Surrogate-model predictions

[surrogate r²SCAN+rVV10] B2 YAg(111) with a cubic TbHg(111) overlayer: work of separation = 2.79 J/m²
[surrogate r²SCAN+rVV10] hexagonal Hf(0001) with a tetragonal Sn(110) overlayer: work of separation = 2.93 J/m²
[surrogate r²SCAN+rVV10] Be(0001) on top of MoSi2(110) (remark: this method has passed no lab check, and failed one on pairs that react): work of separation = 2.81 J/m²
[surrogate r²SCAN+rVV10] tetragonal PbTiO3(210) with a cubic YB6(110) overlayer (remark: this method failed a lab check: work of separation): work of separation = 2.06 J/m²
[surrogate r²SCAN+rVV10] I41/amd HfSiO4(110) on Ibam SiSe2(100): work of separation = 0.17 J/m²
[surrogate r²SCAN+rVV10] hexagonal PtSb(10-10) with a D03 Fe3Al(100) overlayer: work of separation = 2.85 J/m²
[surrogate r²SCAN+rVV10] orthorhombic VB(111) with a hexagonal PtSn(10-10) overlayer: work of separation = 2.16 J/m²
[surrogate r²SCAN+rVV10] trigonal Ti2O(01-11) with a CrB-type TaB(010) overlayer: work of separation = 4.23 J/m²
[surrogate r²SCAN+rVV10] tetragonal HfH2(101) with an orthorhombic Hf3AlN(021) overlayer: work of separation = 3.04 J/m²
[surrogate r²SCAN+rVV10] P6/mmm YbSi2(11-20) on P4/nmm ZrSiS(001): work of separation = 0.8 J/m²
[surrogate r²SCAN+rVV10] cubic NaCl(110) with a cubic CoAl(110) overlayer (remark: this method failed a lab check: work of separation): work of separation = 0.58 J/m²
[surrogate r²SCAN+rVV10] tetragonal PbTiO3(100) with a hexagonal LaSeF(10-10) overlayer: work of separation = 0.8 J/m²
[surrogate r²SCAN+rVV10] tetragonal Cu2ZnGeSe4(101) with a tetragonal LaCuOS(001) overlayer: work of separation = 1.1 J/m²
[surrogate r²SCAN+rVV10] tetragonal Fe2B(001) with a bcc W(100) overlayer: work of separation = 5.57 J/m²
[surrogate r²SCAN+rVV10] Ca(001) on top of Ti2N(110) (remark: this method has passed no lab check, and failed one on pairs that react): work of separation = 1.83 J/m²
[surrogate r²SCAN+rVV10] rhombohedral BiI3(01-12) with a fcc Au(111) overlayer (remark: this method failed a lab check: work of separation): work of separation = 0.57 J/m²
[surrogate r²SCAN+rVV10] trigonal Ge2Sb2Te5(0001) with an orthorhombic YSi(010) overlayer (remark: this method failed a lab check: work of separation): work of separation = 1.47 J/m²
[surrogate r²SCAN+rVV10] columbite MgNb2O6(100) with a wolframite NiWO4(120) overlayer: work of separation = 1.57 J/m²
[surrogate r²SCAN+rVV10] P63/mmc V2AlC(10-10) on Fm-3m LaP(100) (remark: this method failed a lab check: work of separation): work of separation = 1.33 J/m²
[surrogate r²SCAN+rVV10] Ta(110) on top of Hf-terminated HfB2(0001) (remark: this method has passed no lab check, and failed one on pairs that react): work of separation = 4.96 J/m²
[surrogate r²SCAN+rVV10] orthorhombic CoB(210) with a CsCl-type ThTe(110) overlayer: work of separation = 2.87 J/m²
[surrogate r²SCAN+rVV10] antifluorite Mg2Si(111) with a fluorite ThO2(111) overlayer: work of separation = 0.64 J/m²
[surrogate r²SCAN+rVV10] trigonal CaCd2P2(0001) with a hexagonal Ru7B3(0001) overlayer (remark: this method failed a lab check: work of separation): work of separation = 2.86 J/m²
[surrogate r²SCAN+rVV10] tetragonal GeO2(100) with a tetragonal Ba3In2O6(001) overlayer: work of separation = 0.44 J/m²
[surrogate r²SCAN+rVV10] orthorhombic KNbO3(100) with a cubic TmMg(100) overlayer (remark: this method failed a lab check: work of separation): work of separation = 1.53 J/m²
[surrogate r²SCAN+rVV10] TiN(001) on top of Mg-terminated KMgF3(001) (remark: this method failed a lab check: a work of adhesion's change between two substrates): work of separation = 0.58 J/m²
[surrogate r²SCAN+rVV10] α-Ti3SiC2(0001) with a hexagonal VB2(10-11) overlayer: work of separation = 4.72 J/m²
[surrogate r²SCAN+rVV10] Ccce AuSn4(110) on I-42d AgAlTe2(101) (remark: this method failed a lab check: work of separation): work of separation = 0.6 J/m²
[surrogate r²SCAN+rVV10] P63/mmc InSe(0001) on P-3m1 Ac2O3(0001): work of separation = 0.82 J/m²
[surrogate r²SCAN+rVV10] Pnma Ni3B(001) on Pna21 MgSiN2(100) (remark: this method failed a lab check: work of separation): work of separation = 3.44 J/m²
[surrogate r²SCAN+rVV10] cubic Si(100) with an α-MoB(001) overlayer (remark: this method failed a lab check: work of separation): work of separation = 2.73 J/m²
[surrogate r²SCAN+rVV10] hexagonal VB2(10-11) with a hexagonal Ti(10-11) overlayer: work of separation = 4.96 J/m²